In place of calculations or measurements, all entries below give a machine-learned model's estimate of what the named method would yield. Some random noise has been added.

If surrogate r2SCAN is used for Sn (100) in contact with W-terminated WC (0001) across an interface containing a sheet density of 3.4e14 H atoms per cm² (remark: not checked against measurements), the resulting relaxed separation work (lower of the values for leaving the impurity on the film or on the substrate) is 2.2 J m-2.
The value we adopt for the surrogate r2SCAN segregation energy (negative when the best interface site is more stable than a site inside the semiconductor) of B on the Si sublattice at the interface of Er₅Si₃ (Mn5Si3 type) on Si (111) (remark: an idealized interface) is about -0.5 eV.
For reference, the surrogate r²SCAN+rVV10 relaxed separation work for Sn (100) deposited over an amount of B equivalent to 1/2 ML on LiTaO₃ (11-20) (remark: this method failed a lab check: a work of adhesion's change between two substrates) is 0.5 J m-2.
What does surrogate HSE06 give for the pairing energy for neutral pair from neutral constituents (> 0 is attractive) of H on C's site next to interstitial Nb in 3C-SiC (F-43m)? about 4.5 eV.
